Estimated by a model fitted to DFT

Calculations on the 0 state of interstitially diffusing Ge in WSe2 [P63/mmc] (bulk 2H) with ML-predicted r2SCAN yield a rate-limiting migration barrier of 1.05 eV.

Calculations on mobile interstitial Sr with charge +2 in ZrO2 (monoclinic) with surrogate r2SCAN yield an activation energy for migration of 2.21 eV.

With ML-estimated r2SCAN, we obtain for Zn on the Nb site paired with a Nb vacancy in Nb (bcc) a diffusion barrier of 0.97 eV.

With ML-predicted r2SCAN, we obtain for interstitial W diffusion in SnO2 [P42/mnm] (rutile, charge +2) a long-range migration barrier of 1.41 eV.

With estimated r2SCAN, we obtain for the Lu_Si–V_Si complex carrying total charge -1 in SiC (4H) a migration barrier of 4.13 eV.

With estimated HSE06, we obtain for Co interstitial carrying total charge +2 in β-Ga2O3 a kinetic barrier to long-range diffusion of 0.34 eV.

Calculations on interstitially diffusing Mo in charge state +6 in HfSiO4 [I41/amd] (zircon-type) with ML-predicted r2SCAN yield a migration barrier of 1.56 eV.

Calculations on migration of interstitial cobalt in La2O3 [P-3m1] (hexagonal, charge +2) with ML-HSE06 yield a long-range migration barrier of 0.9 eV.

With ML-HSE06, we obtain for interstitial nickel diffusion in InGaAs2 [P-4m2] (ordered zinc-blende, charge +2) a migration barrier of 0.64 eV.

Calculations on the +2 state of C in interstitial configuration in In2O3 (bixbyite) with ML-predicted r2SCAN yield a migration barrier of 1.58 eV.

With surrogate HSE06, we obtain for F in interstitial configuration in charge state -1 in CdTe [F-43m] (zinc-blende) a long-range migration barrier of 0.91 eV.

Calculations on migration of interstitial In in TiO2 [I41/amd] (anatase, charge +1) with ML-r2SCAN yield a rate-limiting migration barrier of 0.9 eV.

With ML-predicted r2SCAN, we obtain for the +3 state of interstitially diffusing Mn in GaAs [F-43m] (zinc-blende) a long-range migration barrier of 0.96 eV.

With ML-predicted HSE06, we obtain for vacancy-mediated sulfur diffusion in Si2N2O [Cmc21] (orthorhombic, on N's site, paired with a vacancy of N, charge -2) a diffusion barrier of 4.94 eV.

Calculations on B in interstitial configuration with charge +1 in Sc2O3 (bixbyite) with estimated r2SCAN yield a kinetic barrier to long-range diffusion of 1.36 eV.

With surrogate HSE06, we obtain for diffusing Pd interstitials in the +2 charge state in germanium a migration energy of 0.44 eV.

With ML-estimated r2SCAN, we obtain for Ta(i) [+1] in GaP [F-43m] (zinc-blende) an energy barrier for diffusion (excluding formation) of 1.47 eV.

Calculations on N migration by the interstitial mechanism in LiTaO3 [R3c] (rhombohedral, charge +1) with ML-estimated r2SCAN yield a diffusion barrier of 1.28 eV.

Calculations on Br_int [+1] in α-quartz SiO2 with estimated r2SCAN yield a diffusion barrier of 0.42 eV.

Calculations on Ga_int with charge -1 in bulk 2H-MoS2 with ML-r2SCAN yield an energy barrier for diffusion (excluding formation) of 1.23 eV.

With surrogate r2SCAN, we obtain for Sr migration by the vacancy mechanism in CoSi2 [Fm-3m] (fluorite-type, on Co's site, paired with a vacancy of Co) a migration barrier of 3.09 eV.

Calculations on Mn migration by the interstitial mechanism in ZnO [P63mc] (wurtzite, charge +4) with ML-predicted HSE06 yield a migration enthalpy of 1.37 eV.

Calculations on the 0 state of mobile interstitial S in GeO2 [P42/mnm] (rutile) with surrogate r2SCAN yield an energy barrier for diffusion (excluding formation) of 0.8 eV.

With estimated HSE06, we obtain for the interstitial Mn atom in charge state +2 in rhombohedral LaAlO3 a rate-limiting migration barrier of 1.55 eV.